| crystal | symmetry | case | theory | remark | result |
|---|---|---|---|---|---|
| Ga4LaRh | Pmma | (102) slab | ML-DFT (r2SCAN) | - | γ_surf 1.12 J/m2 |
| Au3PSe4 | I-42m | (102) surface | ML-r2SCAN+D4 | - | E_vac − E_F 5.38 eV |
| ordered Sr0.5Ca0.5TiO3 | P-1 | - | ML-DFT (r2SCAN) | - | ε_inf 4.10 |
| K2O(111) (Fm-3m)/MgV2O6(10-1) (C2/m) heterostructure | - | - | ML-r2SCAN+rVV10 with HSE06 band edges | - | ΔE_v (K2O relative to MgV2O6) 2.78 eV |
| RhGe2 | Fm-3m | - | ML-r2SCAN, quasi-harmonic to first order | - | mean linear thermal expansion coefficient at room temperature from r2SCAN 11.9 ppm/°C |
| AgAl3Y4 | P4/mmm | - | ML-DFT (r2SCAN) | - | estimated E_g 0.00 eV |
| Ir2Li4Mn2Mo3O17 | P-1 | - | ML-r2SCAN+U | - | bulk modulus K 82 GPa |
| amorphous germanium-antimony-selenium (37 at.% Ge, 9 at.% Sb and 54 at.% Se) | - | - | ML-r2SCAN+rVV10 | a learned potential made the glass | tensile modulus 24.8 GPa |
| Ca3Ga8Pd3 | Immm | - | ML-DFT (r2SCAN) | - | plasma energy ħω_p 3.79 eV |
| CuGaSe2(110) (I-42d) covered by Al(100) (Fm-3m) | - | - | ML-r2SCAN+rVV10 | this method failed a lab check | work of separation W_sep 0.86 J/m2 |
| AgGeLaO4 | Cmmm | - | ML-r2SCAN+U | - | enthalpy of formation -2.23 eV per atom |
| crystalline Mo3Pd on Al2O3 | - | - | ML-DFT (r2SCAN) | a learned potential made the glass; this method failed a lab check | gate electrode EWF 4.36 eV |
| Cu16SnSi7Se16S8 | Pm | - | ML-hybrid DFT (HSE06) | - | estimated E_g 1.35 eV |
| Si(111) contacted by V3Sb, with Ga segregated at the interface | - | - | ML-r2SCAN with HSE06 band edges | this method failed a lab check | E_c − E_F at the interface 0.47 eV |
| BaCdGa4O8 | Imm2 | neutral Ba vacancy, Ba-rich | ML-DFT (r2SCAN) | - | defect formation enthalpy ΔH_f 10.88 eV |
| OsIr on ZrO2 | - | - | ML-DFT (r2SCAN) | a learned potential made the glass | work per unit area to separate the interface without relaxation 2.24 J/m2 |